These calculated values have been blurred a little, so none is exact.

This section concerns B incorporated on Ge or Si sites at the boundary between the Si0.75Ge0.25 layer and the underlying Si(001) (1.69·10¹⁴ at./cm²) (remark: the alloy is an ordered stand-in), whose segregation energy from bulk Si0.75Ge0.25 in approximate DFT (r2SCAN) is 0.07 eV.
Our approximate hybrid DFT (HSE06) estimate of the relative solute energy in bulk Si0.75Ge0.25 (solute in bulk Si taken as zero) for Cu_i at the Si0.75Ge0.25/Si(001) heterointerface (1.69·10¹⁴ at./cm²) (remark: the alloy is an ordered stand-in) is 0.1 eV.
Approximate hybrid DFT (HSE06) interface segregation energy E_seg with respect to bulk Si for Mg in place of Ge or Si at the interface of Si0.5Ge0.5 on Si(001) (1.69×10¹⁴ per cm²) (remark: the alloy is an ordered stand-in): about -0.53 eV.
The predicted valence band offset E_v(first layer) − E_v(second layer) for β-Ga2O3/β-Al0.75In0.5Ga0.75O3 on β-Al0.75In0.5Ga0.75O3(001) (remark: this method failed a lab check: barrier for holes), using approximate dielectric-dependent hybrid with spin–orbit coupling, is about 0.05 eV.
Estimated valence band offset E_v(film) − E_v(substrate) for the WO3(001)/HfS3(001) heterojunction (approximate r2SCAN+rVV10 with HSE06 band edges): about -2.2 eV.
The table lists the approximate DFT (r2SCAN) E(Ge site, interior of Ge) − E(main interface site) for P_Ge or P_Si at the Ge/Si(110) interface (1.59·10¹⁴ at./cm²) as 0.1 eV.
Property: valence band offset E_v(first layer) − E_v(second layer); system: GaSb/Zn0.6875Mg0.3125Te on GaSb(110); approximate HSE06 with spin–orbit coupling value: about 1.0 eV.
The conduction band offset E_c(film) − E_c(substrate) that approximate r2SCAN+rVV10 with HSE06 band edges assigns to the Mg3BN3(10-10)/tetragonal HfO2(100) heterojunction is about -1.77 eV.
The entry for a GaN/InAlN (In fraction 0.1875) heterostructure (substrate: In0.125Ga0.875N(0001)) (remark: this method failed a lab check: barrier for holes) records the approximate HSE06 with spin–orbit coupling valence band offset E_v(first layer) − E_v(second layer) as about 0.18 eV.
In the case of sample 2 of silicon contacted by amorphous Zr0.50Si0.50 with the Si atom at site 3 of plane 2 (adjacent to 2 Zr and 4 Si) replaced by Sn, the segregation energy ΔE_seg vs. bulk from approximate r2SCAN (VASP, relaxed, spin orbit: False) is about -0.42 eV.
Estimated separation work for a film of LaCd(100) on FeGa3(001) (remark: this method failed a lab check: work of separation) (approximate r2SCAN+rVV10): about 3.3 J/m².
For H in an interstitial position neighboring Mg on the Si site in α-quartz SiO2 (remark: the host may rearrange around Mg_Si–H_i(+2); the host may rearrange around Mg_Si–H_i(+1)), the trap depth E_c − E_t (+2/+1) at the approximate hybrid DFT (HSE06) level of theory is about 8.04 eV.
We report the approximate r2SCAN (VASP, relaxed) segregation energy ΔE_seg vs. bulk for substitutional C on Si site 3 (5 Ti and 2 Si neighbors) in the film of the amorphous Ti0.50Si0.50/Si contact (sample 3) as -1.5 eV.
Question: For Cl_i migration in rutile GeO2 (q=+1), what is the barrier to migration in the [0 0 1] direction in approximate DFT (r2SCAN)? Answer: about 0.44 eV.
[approximate DFT (r2SCAN)] The migration energy (E_m) for three-dimensional transport for K_i migration in bixbyite Y2O3 (q=+1) is about 1.6 eV.
We report the approximate r2SCAN+rVV10 with HSE06 band edges n-type barrier height for RuAl(110) on KBr(001) (rock salt structure) as about 2.41 eV.
System: Pd_i migration in diamond-cubic Si (q=0); functional: approximate DFT (r2SCAN); migration energy (E_m) for three-dimensional transport: 0.13 eV.
We consider a SiGe (Ge fraction 0.8125)/Si heterostructure (substrate: Si(001)), for which the approximate HSE06 with spin–orbit coupling valence band offset E_v(first layer) − E_v(second layer) is 0.94 eV.
